Crystal & Space group & Case & Functional & Remark & Result \\
\hline
Tl3AgMo2O8 & P-3m1 & (11-20) surface & ML-r²SCAN+rVV10 & - & surface energy per unit area 0.4 J m-2 \\
rhombohedral Cs12Al8Zn3Sb12P2 & R-3m, rhombohedral & - & ML-r²SCAN+rVV10 & - & electron effective mass 0.8 m0 \\
rhombohedral Y3InSe6 & R3, rhombohedral & - & ML-r²SCAN & - & κL (avg., isotopically pure, 300 K, r2SCAN-BTE) 1.7 W m-1 K-1 \\
amorphous WTeSe (atomic ratio W:Te:Se = 47:21:32) & - & - & ML-r²SCAN+rVV10 & a learned potential made the glass & density 9.8 g cm⁻³ \\